ML estimates (not simulated directly).

Within ML-r²SCAN shifted to the HSE06 gap, Ca3Ga2(HPO3)6 in R-3 is found to have an index of refraction n for 589 nm light of 1.6.